Estimates for ideal, clean interfaces

surrogate r2SCAN+rVV10 predicts that P63/mmc Ti(10-11) on Im-3m V(110) has an interfacial work of separation of 4.5 J/m2.
surrogate r2SCAN+rVV10 gives a La3TaO7(001)/La2Hf2O7(110) junction an interfacial work of separation of 1.6 J/m2.
surrogate r2SCAN+rVV10 predicts that a ZrTe3(001)/NaCl(100) junction (remark: this method failed a lab check: work of separation) has an interfacial work of separation of 0.2 J/m2.
surrogate r2SCAN+rVV10 predicts that P42/mnm MoO2(001) on P4/mmm K2PtCl4(201) (remark: this method failed a lab check: work of separation) has an interfacial work of separation of 0.6 J/m2.
surrogate r2SCAN+rVV10 gives a KSnAs(10-10)/CaMg2As2(10-11) junction an interfacial work of separation of 0.7 J/m2.
surrogate r2SCAN+rVV10 predicts that a Hf(0001)/HoTl(110) junction has an interfacial work of separation of 2.8 J/m2.
surrogate r2SCAN+rVV10 gives a TiSb2(101)/SnTe(100) junction (remark: this method failed a lab check: work of separation) an interfacial work of separation of 0.9 J/m2.
surrogate r2SCAN+rVV10 predicts that Pm-3m HfRu(100) on R-3m PtCoO2(0001) has an interfacial work of separation of 7.1 J/m2.
surrogate r2SCAN+rVV10 gives a Pb(111)/KAuO2(011) junction (remark: this method failed a lab check: work of separation) an interfacial work of separation of 0.6 J/m2.
surrogate r2SCAN+rVV10 gives a NaTmS2(0001)/GaAs(110) junction an interfacial work of separation of 0.3 J/m2.
surrogate r2SCAN+rVV10 predicts that a Pd2B(010)/K2O(110) junction (remark: this method failed a lab check: work of separation) has an interfacial work of separation of 1.6 J/m2.
surrogate r2SCAN+rVV10 gives a Pd3Te2(110)/Au2O3(100) junction (remark: this method failed a lab check: work of separation) an interfacial work of separation of 2.2 J/m2.
surrogate r2SCAN+rVV10 predicts that a cubic TaN(100)/LiOH(001) junction (remark: this method failed a lab check: work of separation) has an interfacial work of separation of 0.7 J/m2.
surrogate r2SCAN+rVV10 predicts that a Ti5Se4(110)/SrAl4O7(100) junction (remark: this method failed a lab check: work of separation) has an interfacial work of separation of 0.6 J/m2.
surrogate r2SCAN+rVV10 predicts that an ErMg(110)/Ag(111) junction has an interfacial work of separation of 2.3 J/m2.
surrogate r2SCAN+rVV10 predicts that a Sb2Te(0001)/Ti2N(110) junction has an interfacial work of separation of 2.8 J/m2.
surrogate r2SCAN+rVV10 gives a Mo3Si(100)/KCl(100) junction (remark: this method failed a lab check: work of separation) an interfacial work of separation of 0.6 J/m2.
surrogate r2SCAN+rVV10 gives a SrNbO3(010)/Al(110) junction an interfacial work of separation of 1.9 J/m2.
surrogate r2SCAN+rVV10 predicts that a ZrRu(110)/Ti5Si4(001) junction has an interfacial work of separation of 3.7 J/m2.
surrogate r2SCAN+rVV10 predicts that a ZrIr3(100)/δ-NbN(100) junction has an interfacial work of separation of 4 J/m2.
surrogate r2SCAN+rVV10 gives a Ta3B2(110)/Sm(0001) junction an interfacial work of separation of 3.6 J/m2.
surrogate r2SCAN+rVV10 gives a TiCoSb(100)/MgO(100) junction an interfacial work of separation of 1 J/m2.
surrogate r2SCAN+rVV10 predicts that the Cu3Au(111)/C(001) (diamond structure) interface (remark: this method failed its lab check) has an interfacial work of separation of 2.3 J/m2.
surrogate r2SCAN+rVV10 gives an In(001)/YB2(11-20) junction an interfacial work of separation of 2.1 J/m2.